Machine-learned estimates follow: all values approximate what the named method would give, and none is a calculation or measurement. Some random noise has been added.

Entry for Be at a site normally held by Si at the Mo₃Ga (relaxed from COD 4003990)/Si(100) interface (remark: an idealized interface): surrogate r2SCAN segregation energy (best interface site versus semiconductor bulk, negative values favour pile-up) = -2.70 eV.
Within the surrogate HSE06 approximation, the binding energy of the complex (positive = bound) for neutral defects for the zinc-molybdenum pair (Zn_C–Mo_i) in diamond (C) takes the value about 5.7 eV.
Question: For one Sn atom in place of a host Si atom placed at the NiZn (relaxed from COD 1538139)-on-Si(100) interface (remark: an idealized interface), what is the best-site segregation energy (interface minus semiconductor interior) in surrogate r2SCAN? Answer: -0.85 eV.
In surrogate HSE06, the binding energy of the complex for neutral defects (energy released on pairing) associated with Nb incorporated on the Ge sublattice neighboring an interstitial Fe atom in zinc-blende Si0.5Ge0.5 (an ordered alloy) is 1.5 eV.
Question: For Co_i–Au_Si in diamond cubic elemental silicon, what is the pair binding energy (positive means attraction) for neutral defects in surrogate HSE06? Answer: 1.9 eV.
Within the surrogate HSE06 approximation, the pair stabilization energy (energy saved by combining two neutral defects into a neutral complex) for the 1NN complex of one Ru atom in place of a host Mo atom with a single Ru atom replacing Mo in ML MoS₂ takes the value 0.9 eV.
Using surrogate HSE06, we find that the complex binding energy (energy released on pairing) for neutral defects for the Pd<sub>i</sub>-v<sub>S</sub> associate in 2H-MoS<sub>2</sub> is about 2.1 eV.
Surrogate r2SCAN predicts the segregation energy per atom (most stable interface position minus a position inside the semiconductor) for an extra Mo atom between lattice sites at the Si(100) face beneath a layer of a-Tb₂O₃ (remark: an idealized interface; a learned potential made the glass) to be -0.90 eV.
For the relaxed work of separation (impurity left on the energetically preferred surface) for SrO-terminated SrTiO₃(001) covered first with Cl at a dose of 1.1e15 cm^-2 and then with Ni(001) (remark: not checked against measurements), the surrogate r2SCAN value is 0.5 J m-2.
Surrogate HSE06 predicts the binding energy for neutral defects (energy cost of separating the pair) for Bi on Si's site next to interstitial Mn in diamond cubic Si (Fd-3m) to be 0.80 eV.
In the case of a defect pair of the vanadium interstitial and a Be-for-Si substitution in zinc-blende Si0.5Ge0.5 (F-43m, long-range-ordered alloy), the E_b for neutral pair from neutral constituents (energy cost of separating the pair) from surrogate HSE06 is about 2.4 eV.
For a chlorine interstitial next to niobium replacing aluminum in wurtzite aluminum nitride, we find the surrogate HSE06 binding energy (neutral pair from neutral constituents, energy released on pairing) to be about 3.3 eV.
We consider substitutional Sb sitting between the HfZn₂ (relaxed from COD 7221109) film and the Si(110) surface (remark: an idealized interface), for which the surrogate r2SCAN minimum segregation energy (interface minus semiconductor interior, at the most favourable site) is about -1.4 eV.
Density functional theory with surrogate HSE06 puts the binding energy (positive if they attract) (between neutral defects) for the complex formed by palladium in an interstitial position and substitutional vanadium in Si (silicon) at 1.85 eV.
Modelling a monovacancy with two Sb and one As substituted in its first shell in diamond-cubic Ge (Fd-3m) with surrogate HSE06, one finds that the full dissociation energy (cost of separating the cluster into a vacancy and individual dopants, all neutral) is 5.10 eV.
Density functional theory with surrogate HSE06 puts the stepwise interstitial binding energy for the vacancy-centred C3V cluster in diamond cubic Si (Fd-3m) after capturing an extra Mo atom between lattice sites (remark: all defects neutral) at about 3.3 eV.
